A fitted model's guesses for possibly hypothetical materials (not first-principles results):

- gallium(III) arsenide (GaAs) (P6₃mc, no. 186), (101̄0) surface plane: ML-DFT (LDA) surface energy 0.73 J/m^2
- Tl(0001)/Hf-terminated SrHfO₃(101) (orthorhombic perovskite structure): ML-r2SCAN+rVV10 with HSE06 band edges n-SBH 2.36 eV
- Ge₂Sb₂Te₃ (R3̄m, no. 166): ML-r2SCAN, quasi-harmonic to first order average linear CTE at 300 K (r2SCAN) 19.3 ppm/K
- Ba₂ZnIn₂ (C2/m, no. 12), neutral vacant barium site (VBa), in the barium-rich limit: ML-DFT-r2SCAN energy of formation 2.14 eV